Surrogate-model predictions (not first-principles results):

a-Al₀.₇₄Ta₀.₁₃Zr₀.₀₈Sc₀.₀₅O₁.₆₇ | ML-r2SCAN with HSE06's shift (remark: a learned potential made the glass; this method failed a lab check) | estimated Tauc optical gap: 5.20 eV
triclinic F₂O₂RbV (P1̄, no. 2) | ML-r²SCAN | CBM effective mass: 6.0 m0
orthorhombic BeMg₃N₈Sn₄ (Cmc2₁, no. 36), sulfur on the nitrogen site | an ML model of the study of a defect (r2SCAN, against HSE06's band edges) (remark: further charges may be stable) | ΔEf of the defect at midgap under optimal growth conditions for its formation: 0.97 eV
K2U2ThS6 (C2/m) | ML-r2SCAN+rVV10 | formation energy: -1.90 eV/atom
interface between ScCu₂Ga and Si(100), with interfacial Ti | ML-r2SCAN with HSE06 band edges (remark: this method failed a lab check) | n-type SBH: 0.15 eV
monoclinic Cd₁₁Se₄₈SnW₁₂ (C2, no. 5) | ML-r2SCANh | formation energy: -0.49 eV/atom
hexagonal Ba₃N₃W (P6₃/m, no. 176) | ML-r²SCAN | modulus of elasticity in shear: 21.9 GPa
orthorhombic BaGa₂O₄ (Pna2₁, no. 33), (100)-oriented surface | ML-r²SCAN | surface energy per unit area: 1.07 J/m²
triclinic Be₂MnTe₃ (P1̄, no. 2) | ML-DD-RSH-CAM with spin-orbit coupling | estimated E_gap: 2.45 eV
Y4ZrSc7Ge2Rh2 (P3m1) | ML-r²SCAN | bulk modulus: 72 GPa
amorphous Si0.6Ho0.4O1.8 on GaN | ML-r2SCAN with hybrid band edges (remark: a learned potential made the glass; this method failed a lab check; 4f levels left out) | ΔEc (Si₀.₆Ho₀.₄O₁.₈ relative to GaN): 3.05 eV
tetragonal CP₄V₃Zr₂ (I4̄m2, no. 119) | ML-r²SCAN | bulk modulus: 174 GPa
bcc Cr, gallium dissolved at low concentration | ML-r²SCAN | ΔH_sol (elemental solute reference): -0.15 eV
interface between V₂C and InGaP₂(001) | ML-r²SCAN | interfacial energy: 0.88 J/m²
amorphous Se73Sr27 oxide | an ML model of a learned potential | mass density ρm: 3.87 g cm⁻³
BPO4 (P3121), interstitial H | an ML model of the study of a defect (r2SCAN, against HSE06's band edges) (remark: further charges may be stable) | ΔEf of the defect at midgap under optimal growth conditions for its formation: 2.45 eV
P-3m1 CaCd2Sb2(0001) on Imma BaPbO3(121) | ML-r2SCAN+rVV10 with HSE06 band edges | valence band offset ΔEv (positive if lower in BaPbO₃): 1.42 eV
tetragonal N₂Sb₃Sr₂Y₄ (I4/mmm, no. 139) | ML-r2SCAN+rVV10 | estimated E_gap: 0.00 eV
hexagonal Al₉Ga₃Mg₈Pd₄ (P6̄2m, no. 189) | ML-r²SCAN | formation energy: -0.38 eV/atom
interface between EuSi₂ and Si(100), with interfacial S | ML-r2SCAN with HSE06 band edges (remark: this method failed a lab check) | n-type SBH: 0.53 eV
Bi(0001)/Sr-ended SrHfO₃(101) stack | ML-r2SCAN+rVV10 with HSE06 band edges | n-type SBH: 3.53 eV
fcc Pd, gold dissolved at low concentration | ML-r²SCAN | ΔH_sol (elemental solute reference): -0.13 eV
YIrSb2 (P4/nmm), (110) surface | ML-GGA-PBEsol | workfunction: 4.10 eV
amorphous Nb87Si10Ti3 oxide | ML-r²SCAN (remark: a learned potential made the glass) | dielectric constant κ (static): 20.8